Surrogate-model predictions

Within ML-predicted HSE06 hybrid DFT, a Fe–Ti defect pair (FeHf–TiHf) in polar orthorhombic HfO₂ in Pca2₁, orthorhombic (remark: shallow levels aren't counted) is found to have an E(+/0) - E_VBM of 0.87 eV.
An Y–Co defect pair (Y_Ga–Coᵢ) in CuAu-I ordered InGaAs₂ in P4̄m2, tetragonal (chemically ordered alloy) was studied in ML-estimated HSE06 hybrid DFT, where its Eb for Y_Ga⁰ + Coᵢ⁺ ⇌ (Y_Ga-Coᵢ)⁺ (> 0 is attractive) equals 0.15 eV.
A Mg–Si defect pair (MgZr–SiO) in monoclinic ZrO₂ was studied in ML-HSE06 hybrid DFT, where its Eb for Mg_Zr²⁻ + Si_O²⁻ ⇌ (Mg_Zr-Si_O)⁴⁻ (> 0 is attractive) equals -0.65 eV.
Within ML-predicted HSE06 hybrid DFT, a Sc–Ti defect pair (ScSi–TiZr) in ZrSiO₄ in I4₁/amd, tetragonal (remark: shallow levels aren't counted) is found to have an E_CBM - E(-/2-) of 2.04 eV.
Within ML-HSE06 hybrid DFT, a P–Li defect pair (P_Si–Liᵢ) in c-Si is found to have an Eb for P_Si⁺ + Liᵢ⁺ ⇌ (P_Si-Liᵢ)²⁺ (> 0 is attractive) of -0.55 eV.
A Zr–Zr defect pair (Zr_Hf–Zrᵢ) in hafnium zirconium oxide (HfZrO₄) in Pc, monoclinic (chemically ordered alloy) was studied in estimated HSE06 hybrid DFT, where its Eb for Zr_Hf⁰ + Zrᵢ⁺ ⇌ (Zr_Hf-Zrᵢ)⁺ (> 0 is attractive) equals 0.59 eV.
Geᵢ diffusion in zinc-blende ZnSe (q=+2) was studied in ML-HSE06 hybrid DFT, where its migration barrier equals 0.81 eV.
Within estimated HSE06 hybrid DFT, a Br–Br defect pair (BrO–BrO) in hexagonal La₂O₃ is found to have an Eb for Br_O⁺ + Br_O³⁺ ⇌ (Br_O-Br_O)⁴⁺ (> 0 is attractive) of 0.19 eV.
Within surrogate HSE06 hybrid DFT, a Re–S defect pair (ReZn–SO) in indium gallium zinc oxide (InGaZnO₄) in P2/m, monoclinic (chemically ordered alloy) (remark: shallow levels aren't counted) is found to have an E(2+/+) - E_VBM of 2.56 eV.
Within estimated HSE06 hybrid DFT, an Y–Li defect pair (Y_Ca–Liᵢ) in fluorite CaF₂ is found to have an Eb for Y_Ca⁺ + Liᵢ⁺ ⇌ (Y_Ca-Liᵢ)²⁺ (> 0 is attractive) of -0.43 eV.
A Hf–Te defect pair (HfY–TeO) in cubic Y₂O₃ in Ia3̄, cubic was studied in ML-predicted HSE06 hybrid DFT, where its Eb for Hf_Y⁺ + Te_O⁴⁺ ⇌ (Hf_Y-Te_O)⁵⁺ (> 0 is attractive) equals -0.59 eV.
Ruᵢ diffusion in zinc-blende ZnS (q=+4) was studied in ML-estimated HSE06 hybrid DFT, where its migration barrier equals 1.61 eV.
Within ML-estimated HSE06 hybrid DFT, an As–B defect pair (AsO–BIn) in cubic In₂O₃ is found to have an Eb for As_O³⁺ + B_In⁰ ⇌ (As_O-B_In)³⁺ (> 0 is attractive) of 2.39 eV.
Within ML-predicted HSE06 hybrid DFT, a La–Li defect pair (LaAl–LiAl) in α-Al₂O₃ in R3̄c, rhombohedral is found to have an Eb for La_Al⁰ + Li_Al⁰ ⇌ (La_Al-Li_Al)⁰ (> 0 is attractive) of 1.46 eV.
Within surrogate HSE06 hybrid DFT, a Mg–Ti defect pair (MgC–TiC) in 4H-SiC in P6₃mc, hexagonal (remark: shallow levels aren't counted) is found to have an E(2+/+) - E_VBM of 0.86 eV.
Within ML-r2SCAN meta-GGA, diffusion of Si-site W via Si vacancies in fluorite-type NiSi₂ is found to have a migration barrier of 1.97 eV.
A C–Nb defect pair (CO–NbGe) in argutite (GeO₂) was studied in estimated HSE06 hybrid DFT (remark: shallow levels aren't counted), where its E_CBM - E(7+/5+) equals 3.19 eV.
C migration by the vacancy mechanism in Si3N4 in P63/m (β-phase, on N's site, paired with a vacancy of N, charge 0) was studied in estimated r2SCAN meta-GGA, where its migration barrier equals 4.98 eV.
Within ML-predicted HSE06 hybrid DFT, a Be–Nb defect pair (BeIn–NbIn) in zinc-blende InP is found to have an Eb for Be_In⁻ + Nb_In²⁺ ⇌ (Be_In-Nb_In)⁺ (> 0 is attractive) of 0.54 eV.
A Ti–W defect pair (TiSi–WHf) in hafnon (HfSiO₄) was studied in estimated HSE06 hybrid DFT, where its Eb for neutral pair from neutral constituents (> 0 is attractive) equals 0.34 eV.
Sr on Ga's site next to Te on N's site in wurtzite GaN in P63mc was studied in ML-predicted HSE06 hybrid DFT, where its Eb for p-type limit, EF = Ev (> 0 is attractive) equals 1.4 eV.
A Sn–Zr defect pair (SnZn–ZrZn) in zinc-blende ZnTe was studied in ML-estimated HSE06 hybrid DFT, where its Eb for p-type limit, EF = Ev (> 0 is attractive) equals -1.09 eV.
Within ML-predicted r2SCAN meta-GGA, Siᵢ diffusion in zinc-blende GaP (q=0) is found to have a migration barrier of 0.76 eV.
Within surrogate r2SCAN meta-GGA, Reᵢ diffusion in cuprite Cu₂O (q=+3) is found to have a migration barrier of 1.29 eV.
Ruᵢ diffusion in garnet Y₃Al₅O₁₂ (q=0) was studied in ML-HSE06 hybrid DFT, where its migration barrier equals 0.95 eV.
Within ML-estimated HSE06 hybrid DFT, C on Si's site next to N on Ge's site in zinc-blende SiGe in F-43m (an ordered alloy) is found to have an Eb for C_Si⁰ + N_Ge⁰ ⇌ (C_Si-N_Ge)⁰ (> 0 is attractive) of 0.37 eV.
Se on O's site next to interstitial C in wurtzite BeO in P63mc was studied in surrogate HSE06 hybrid DFT (remark: shallow levels aren't counted), where its E(+/0) - E_VBM equals 4.39 eV.
A Ti–Ti defect pair (TiB–TiB) in cubic BAs was studied in ML-estimated HSE06 hybrid DFT (remark: shallow levels aren't counted), where its E(+/0) - E_VBM equals 0.97 eV.
An Ag–F defect pair (AgMg–FO) in rock-salt MgO was studied in estimated HSE06 hybrid DFT, where its Eb for p-type limit, EF = Ev (> 0 is attractive) equals -0.27 eV.
Within ML-estimated HSE06 hybrid DFT, a K–H defect pair (K_B–Hᵢ) in h-BN is found to have an Eb for neutral pair from neutral constituents (> 0 is attractive) of 5.44 eV.
Ga on O's site next to Sr on Ga's site in beta-Ga2O3 in C2/m was studied in ML-HSE06 hybrid DFT, where its Eb for neutral pair from neutral constituents (> 0 is attractive) equals 3.21 eV.
Within estimated HSE06 hybrid DFT, a Li–Na defect pair (Liᵢ–Naᵢ) in zinc-blende AlAs in F4̄3m, cubic (remark: shallow levels aren't counted) is found to have an E(2+/0) - E_VBM of 1.95 eV.